Estimated by a model fitted to DFT

AgInSe2(110)/ZnTe(110) junction
functional: estimated r²SCAN+rVV10
work of separation: 0.9 J/m²

MnGa(001)/TbMg(110) junction
functional: estimated r²SCAN+rVV10
work of separation: 2.6 J/m²

NbB(010)/Ni3B(001) junction
functional: estimated r²SCAN+rVV10
work of separation: 5.4 J/m²

Pm-3m HoTl(111) on P63/mmc Ta3AlC2(0001)
functional: estimated r²SCAN+rVV10
work of separation: 3.3 J/m²

AlB2(0001)/RuAl(110) junction
functional: estimated r²SCAN+rVV10
work of separation: 4.5 J/m²

Os(0001)/NbB(010) (CrB type)
functional: estimated r²SCAN+rVV10
remark: this method has passed no lab check, and failed one on pairs that react
work of separation: 5.3 J/m²

Nb3Al2C(100)/ZrH2(112) junction
functional: estimated r²SCAN+rVV10
work of separation: 3 J/m²

Im-3m W(111) on Pm-3m TiTc(110)
functional: estimated r²SCAN+rVV10
work of separation: 4.9 J/m²

MoSi2(101)/RbPrSe2(0001) junction
functional: estimated r²SCAN+rVV10
remark: this method failed a lab check: work of separation
work of separation: 0.4 J/m²

TiSi2(010) (Fddd)/Zr2N2S(0001) junction
functional: estimated r²SCAN+rVV10
remark: this method failed a lab check: work of separation
work of separation: 1.7 J/m²

LaMg3(111)/VIr3(100) junction
functional: estimated r²SCAN+rVV10
work of separation: 3.8 J/m²

TiSe2(0001)/TaIr3(111) junction
functional: estimated r²SCAN+rVV10
work of separation: 1.6 J/m²